Estimates for ideal, clean interfaces

crystal; method; work of separation [J/m²]
hexagonal CaAgP(101̄0) on an orthorhombic Ag₃PS₄(100) substrate; ML-estimated r²SCAN+rVV10; 1.37